formula & space group & method & cohesive energy per atom [eV per atom] \\
\hline
monoclinic Sc$_4$SiTe$_2$S & No. 10 & ML-DFT (r2SCAN) & 4.97 \\